Formula, Symmetry, Theory, Estimated band gap [eV]
MnCo₂N₃, Imm2, ML-PBEsol, 0.00
Sn₂AgMg₈, C2/m, ML-r2SCAN, 0.00
Al₂ZnPdRh₂Zr₃, Cm, ML-r2SCAN, 0.00
Cr₄AlNb₉Lu₁₈SiC₂₆, P6̄m2, ML-r2SCAN, 0.00